Predictions of a model fitted to DFT for materials that may not exist (not first-principles results):

Fm-3m Al(111) on P-421m BaTe3(100); ML-r2SCAN+rVV10 with HSE06 band edges (remark: this method failed a lab check); n-type Schottky barrier height 0.72 eV
Al<sub>0.125</sub>In<sub>0.875</sub>P/InAs, coherently strained to (001)-oriented In<sub>0.5</sub>Ga<sub>0.5</sub>Sb; ML-HSE06+SOC (remark: this method failed a lab check); conduction band step from In<sub>0.875</sub>Al<sub>0.125</sub>P to InAs -0.52 eV
CaSn(SO<sub>4</sub>)<sub>3</sub> (R3, rhombohedral); ML-DFT (r2SCAN); E<sub>form</sub> -1.79 eV/atom
amorphous 80.2SiO<sub>2</sub>–9.9Na<sub>2</sub>O–9.9BaO (mol%); ML-DFT (r2SCAN) (remark: a learned potential made the glass); static k value 5.77
francium silver sulfide FrAg<sub>3</sub>S<sub>2</sub> (P-3m1, trigonal); ML-DFT (r2SCAN); optical dielectric constant 4.69
Ce<sub>2</sub>Hf<sub>12</sub>As<sub>5</sub>PbC<sub>10</sub> (Cm, monoclinic); ML-DFT (r2SCAN); E<sub>form</sub> -0.98 eV/atom
Sr<sub>8</sub>RhSi<sub>2</sub>O<sub>14</sub> (C2, monoclinic); ML-DFT (r2SCAN); hole effective mass 11.5 m0
amorphous 67ZrO<sub>2</sub>–33SiO<sub>2</sub> (mol%); ML-r2SCAN with HSE06's shift (remark: a learned potential made the glass; this method failed a lab check); estimated Tauc gap 5.35 eV
titanium tin oxide TiSn<sub>7</sub>O<sub>16</sub> (Immm, orthorhombic), Sc at the Ti position, in the growth that favours it most; ML-r2SCAN with HSE06 band edges (remark: further charges may be stable); ΔH<sub>f</sub> (E<sub>F</sub> = E<sub>VBM</sub> + E<sub>g</sub>/2) 0.86 eV
film of crystalline Mo<sub>3</sub>La on amorphous ZrO<sub>2</sub>, with 2 interfacial O atoms per nm²; ML-DFT (r2SCAN) (remark: a learned potential made the glass); ideal work of separation with unrelaxed surfaces 3.59 J/m2
MgAg on SiGe (001); ML-r2SCAN with HSE06 band edges (remark: this method failed a lab check); n-type Schottky barrier height 0.59 eV
AlGeSe<sub>3</sub> (2L); ML-r2SCAN+rVV10 (remark: this method failed a lab check); separation energy per unit area 0.249 J/m2
solid solution of iron in silver at a temperature of 600 K; ML-DFT (r2SCAN); Gibbs energy of GB segregation -0.10 eV
yttrium oxide (P4<sub>2</sub>/mcm, tetragonal), (102) surface plane; ML-DFT (r2SCAN); surface formation energy 0.93 J/m2
UTl2RbI6 (R3, No. 146); ML-r2SCAN+U+rVV10; estimated band gap E<sub>g</sub> 2.37 eV
film of crystalline TaAlN<sub>2</sub> on amorphous ZrO<sub>2</sub>; ML-DFT (r2SCAN) (remark: a learned potential made the glass; this method failed a lab check); metal gate effective work function 3.90 eV